Estimates from a network trained on simulations for materials that may not exist.

Na4Pa3TaSb3PbO24 (space group P-1) by ML-r2SCAN+rVV10 -> predicted bandgap 0.78 eV
monoclinic SrV₃GePO₁₃ (space group No. 12) by ML-r2SCAN -> bulk modulus B 68 GPa